Task: estimate the ML-r²SCAN on a learned potential's paths result for Na diffusion via vacancies in NaBiO2 (#166) (ion charge: 1, path: the easiest).
Answer: migration barrier 0.76 eV

Task: estimate the ML-r²SCAN on a learned potential's paths result for Hf diffusion via vacancies in Li4ScHf2N5 (#14) (ion charge: 3, path: the easiest).
Answer: migration barrier 3.10 eV

Task: estimate the ML-r²SCAN+rVV10 on a learned potential's paths result for S diffusion via vacancies in Al2CS (#6) (ion charge: -2, path: the easiest).
Answer: migration barrier 2.30 eV

Q: What does ML-HSE06 on a learned potential's paths give for Ca migration by the vacancy mechanism in CaSe (F-43m) (charge: 2, path: the easiest)?
A: The migration barrier is 0.62 eV.

Q: What does ML-HSE06 on a learned potential's paths give for S diffusion via vacancies in Ge2S3 (#62) (ion charge: -2, path: the easiest)?
A: The migration barrier is 0.77 eV.

Q: What does ML-r²SCAN+rVV10 on a learned potential's paths give for S interstitial migration in SrGaSbS (#160) (path: the easiest)?
A: The migration barrier is 0.53 eV.

Task: estimate the ML-r²SCAN on a learned potential's paths result for B diffusion via vacancies in BaNi2B2 (#139) (path: the easiest).
Answer: migration barrier 2.77 eV

Task: estimate the ML-r²SCAN on a learned potential's paths result for Si diffusion via vacancies in Si3B2 (#127) (path: the easiest).
Answer: migration barrier 0.88 eV

Q: What does ML-r²SCAN+rVV10 on a learned potential's paths give for S interstitial migration in BaNiUS3 (#63) (path: the easiest)?
A: The migration barrier is 0.60 eV.

Task: estimate the ML-r²SCAN+rVV10 on a learned potential's paths result for Y diffusion via vacancies in Rb4Y3NpS8 (#166) (ion charge: 1, path: the easiest).
Answer: migration barrier 2.20 eV

Q: What does ML-HSE06 on a learned potential's paths give for S interstitial migration in Ba3CaSi2Te6S2 (#15) (path: the easiest)?
A: The migration barrier is 0.53 eV.

Q: What does ML-r²SCAN on a learned potential's paths give for Al diffusion via vacancies in Nb4Mo2Al3C3 (#15) (path: the easiest)?
A: The migration barrier is 0.79 eV.